Approximate values from a learned model for real and hypothetical materials

Compound  Symmetry  Case  Theory  Result
Y6TeSe3S2  C2/m  -  ML-r2SCAN  predicted energy band gap 0.00 eV
Sr3Cu2Mg2P4  P-3m1  (01-12) surface  ML-r2SCAN  surface energy per unit area 0.79 J/m²